Machine-learning estimates, not calculations

1. tetragonal ZrO<sub>2</sub> (P4<sub>2</sub>/nmc, no. 137), vacancy-assisted diffusion of substitutional C on O sites, q=0: ML-predicted HSE06 migration barrier 1.53 eV
2. wurtzite GaN, C at an interstitial site neighboring Li on the Ga site (C<sub>i</sub>–Li<sub>Ga</sub>): surrogate HSE06 binding energy of the complex (Fermi level at the valence band maximum, > 0 is attractive) 3.21 eV
3. monoclinic HfO<sub>2</sub> (P2<sub>1</sub>/c, no. 14), Sc on the Hf site neighboring N on the O site (Sc<sub>Hf</sub>–N<sub>O</sub>): ML-predicted HSE06 binding energy of the complex (N<sub>O</sub><sup>•••••</sup> + Sc<sub>Hf</sub><sup>×</sup> -> (N<sub>O</sub>–Sc<sub>Hf</sub>)<sup>•••••</sup>, > 0 is attractive) 1.49 eV
4. 4H-SiC (P6<sub>3</sub>mc, no. 186), C-on-Si antisite neighboring Bi on the Si site (C<sub>Si</sub>–Bi<sub>Si</sub>): ML-estimated HSE06 (remark: shallow levels aren't counted) (1+/1-) CTL above the VBM 2.29 eV